Estimates for ideal, clean interfaces

| compound | method | remark | result |
|---|---|---|---|
| film of Ti(0001) on PdSi(111) | ML-predicted r2SCAN+rVV10 | this method has passed no lab check, and failed one on pairs that react | separation work 4.1 J m⁻² |
| P21/c Ba2TiO4(001) on R-3m NaYS2(10-14) | ML-predicted r2SCAN+rVV10 | - | ideal work of separation (W_sep) 1 J m⁻² |
| Pm-3m YAg(100)/P4/nmm Ba2OTe(001) | ML-predicted r2SCAN+rVV10 | this method failed a lab check: work of separation | ideal work of separation (W_sep) 0.6 J m⁻² |
| Pm-3m PdCu3(110)/Pm-3m NbO(110) | ML-predicted r2SCAN+rVV10 | - | ideal work of separation (W_sep) 2.6 J m⁻² |
| film of RuAl(110) on WSi-terminated W5Si3(110) | ML-predicted r2SCAN+rVV10 | this method has passed no lab check, and failed one on pairs that react | separation work 4.8 J m⁻² |
| Ir(001) on MoN(0001) (δ-MoN structure) | ML-predicted r2SCAN+rVV10 | this method has passed no lab check, and failed one on pairs that react | separation work 4 J m⁻² |
| Pm-3m Ti3AlN(100)/Pnma Cr3C2(101) | ML-predicted r2SCAN+rVV10 | - | ideal work of separation (W_sep) 4.1 J m⁻² |
| Pnma Sr2Sn(001) on Fm-3m CaS(100) | ML-predicted r2SCAN+rVV10 | - | ideal work of separation (W_sep) 0.6 J m⁻² |
| Cmcm Y3Ge4(001) on P21/c LaTaO4(001) | ML-predicted r2SCAN+rVV10 | this method failed a lab check: work of separation | ideal work of separation (W_sep) 1.3 J m⁻² |
| Fm-3m HoTe(100)/I4/mmm Y2BiO2(001) | ML-predicted r2SCAN+rVV10 | - | ideal work of separation (W_sep) 1.4 J m⁻² |
| Pm-3m HoRh(100)/Pm-3n V3Sb(110) | ML-predicted r2SCAN+rVV10 | - | ideal work of separation (W_sep) 5 J m⁻² |
| Fm-3m CoSi2(111)/Pm-3n Nb3Au(111) | ML-predicted r2SCAN+rVV10 | - | ideal work of separation (W_sep) 4.1 J m⁻² |
| F-43m GaN(100) on F-43m TaRuSb(110) | ML-predicted r2SCAN+rVV10 | - | ideal work of separation (W_sep) 3.9 J m⁻² |
| film of Ca(001) on OsB2(110) | ML-predicted r2SCAN+rVV10 | this method has passed no lab check, and failed one on pairs that react | separation work 2.5 J m⁻² |
| P6_3/mmc Zn(0001)/I4/mmm NbGa3(101) | ML-predicted r2SCAN+rVV10 | - | ideal work of separation (W_sep) 2.1 J m⁻² |
| R-3m Ba2NF(01-12) on P2/c GdTaO4(010) | ML-predicted r2SCAN+rVV10 | - | ideal work of separation (W_sep) 0.4 J m⁻² |
| P6/mmm VB2(10-12)/Pm-3m BaSnO3(110) | ML-predicted r2SCAN+rVV10 | this method failed a lab check: work of separation | ideal work of separation (W_sep) 3 J m⁻² |
| P6/mmm TiB2(10-12)/Im-3m Cr(110) | ML-predicted r2SCAN+rVV10 | - | ideal work of separation (W_sep) 5.2 J m⁻² |
| Pm-3m HfRu(100)/Pm-3m YZn(100) | ML-predicted r2SCAN+rVV10 | - | ideal work of separation (W_sep) 4.4 J m⁻² |
| film of Ca(001) on HfGeO4(001) | ML-predicted r2SCAN+rVV10 | this method failed a lab check: a work of adhesion's change between two substrates | separation work 2.8 J m⁻² |
| Pnma SrCaGe(100)/P-3m1 Ba5Nb4O15(0001) | ML-predicted r2SCAN+rVV10 | - | ideal work of separation (W_sep) 1.2 J m⁻² |
| Fm-3m YB12(110) on Fm-3m Mg2Ge(110) | ML-predicted r2SCAN+rVV10 | this method failed a lab check: work of separation | ideal work of separation (W_sep) 2.1 J m⁻² |
| Cmcm HfSi2(001)/Pnma Pd3B(010) | ML-predicted r2SCAN+rVV10 | - | ideal work of separation (W_sep) 3.3 J m⁻² |
| P4_2/mnm Ti2N(111)/Pm-3m LaCd(110) | ML-predicted r2SCAN+rVV10 | - | ideal work of separation (W_sep) 2.5 J m⁻² |